At the ML-DFT-r2SCAN level, As₇NiY₃ (P4/mmm) shows a resistivity times mean free path of 17.5 ×10⁻¹⁶ Ω m².

According to ML-DFT-r2SCAN, As₃Ba₈CuIn₃PdW₁₈ (Pbam) has a resistivity times mean free path of 47.3 ×10⁻¹⁶ Ω m².

According to ML-DFT-r2SCAN, Pt₄Si₄Y₃ (Immm) has a resistivity times mean free path of 16.4 ×10⁻¹⁶ Ω m².

According to ML-DFT-r2SCAN, Al₉MgPd (P6₃/mmc) has a resistivity times mean free path of 14.9 ×10⁻¹⁶ Ω m².

At the ML-DFT-r2SCAN level, BFeMo (Pnma) shows a resistivity times mean free path of 17.6 ×10⁻¹⁶ Ω m².

At the ML-r²SCAN+rVV10 level, OsPt₂Se₆ (C2/m) shows a resistivity times mean free path of 101 ×10⁻¹⁶ Ω m².

At the ML-DFT-r2SCAN level, Cu₂GaSc₂ (I4/mmm) shows a resistivity times mean free path of 15.6 ×10⁻¹⁶ Ω m².

At the ML-r²SCAN+rVV10 level, PTe₅Th₆ (C2/m) shows a resistivity times mean free path of 25.3 ×10⁻¹⁶ Ω m².

At the ML-DFT-r2SCAN level, Hf₂Mg₃S₄Y₉Zr₆ (Immm) shows a resistivity times mean free path of 31.6 ×10⁻¹⁶ Ω m².

At the ML-DFT-r2SCAN level, C₄Hf₂MoTa (P6₃/mmc) shows a resistivity times mean free path of 20.6 ×10⁻¹⁶ Ω m².

According to ML-DFT-r2SCAN, B₇CoP₃ (Cmcm) has a resistivity times mean free path of 34.9 ×10⁻¹⁶ Ω m².

At the ML-DFT-r2SCAN level, PtRh₂Sn₂ (P4/mbm) shows a resistivity times mean free path of 16.0 ×10⁻¹⁶ Ω m².

At the ML-DFT-r2SCAN level, Ce₅Rh₁₀ScW (Cm) shows a resistivity times mean free path of 26.6 ×10⁻¹⁶ Ω m².

According to ML-r²SCAN+rVV10, Hf₄IrPd₁₈Zr₄ (Pmmm) has a resistivity times mean free path of 29.6 ×10⁻¹⁶ Ω m².

At the ML-DFT-r2SCAN level, La3AuIr (C2/m) shows a resistivity times mean free path of 27.5 ×10⁻¹⁶ Ω m².

At the ML-DFT-r2SCAN level, La2PtAu3Zn4 (P-4m2) shows a resistivity times mean free path of 13.6 ×10⁻¹⁶ Ω m².

At the ML-DFT-r2SCAN level, Ba2Sr3Zn4 (P-3m1) shows a resistivity times mean free path of 22.8 ×10⁻¹⁶ Ω m².

According to ML-DFT-r2SCAN, CaY2Zn6 (P6/mmm) has a resistivity times mean free path of 12.5 ×10⁻¹⁶ Ω m².

According to ML-DFT-r2SCAN, As₂CuZr (P4/nmm) has a resistivity times mean free path of 17.1 ×10⁻¹⁶ Ω m².

According to ML-DFT-r2SCAN, CuIr₂LaSc (C2/m) has a resistivity times mean free path of 22.1 ×10⁻¹⁶ Ω m².

At the ML-DFT-r2SCAN level, C₄NbTi₄ (I4/m) shows a resistivity times mean free path of 13.7 ×10⁻¹⁶ Ω m².

According to ML-DFT-r2SCAN, Ag₃Al₄AuSc₂ (P-4m2) has a resistivity times mean free path of 12.2 ×10⁻¹⁶ Ω m².

At the ML-DFT-r2SCAN level, Ge₄Mg₃Sn (Pmmm) shows a resistivity times mean free path of 9.0 ×10⁻¹⁶ Ω m².

According to ML-DFT-r2SCAN, Ag₄Si₄Y₃ (Immm) has a resistivity times mean free path of 31.3 ×10⁻¹⁶ Ω m².

At the ML-DFT-r2SCAN level, As₃Ba₂PtSi₄Y₂ (Pm) shows a resistivity times mean free path of 40.3 ×10⁻¹⁶ Ω m².

At the ML-r²SCAN+rVV10 level, Ag₂BiSiTe₄ (I-42m) shows a resistivity times mean free path of 41.1 ×10⁻¹⁶ Ω m².

According to ML-DFT-r2SCAN, In₃La₅S (P-1) has a resistivity times mean free path of 42.8 ×10⁻¹⁶ Ω m².

At the ML-DFT-r2SCAN level, B₄CuGe₄Rh₃Sc₂Zr₅ (Pmmm) shows a resistivity times mean free path of 23.9 ×10⁻¹⁶ Ω m².

According to ML-DFT-r2SCAN, Al₅GaNi₇Pa (Pmn2₁) has a resistivity times mean free path of 18.5 ×10⁻¹⁶ Ω m².

At the ML-DFT-r2SCAN level, Ga₃Pd₄Si₂ (Cmce) shows a resistivity times mean free path of 18.1 ×10⁻¹⁶ Ω m².

At the ML-DFT-r2SCAN level, Ag₂Ba₅Sn (I4/mcm) shows a resistivity times mean free path of 56.7 ×10⁻¹⁶ Ω m².

According to ML-DFT-r2SCAN, As₄MnRu (P2/m) has a resistivity times mean free path of 99 ×10⁻¹⁶ Ω m².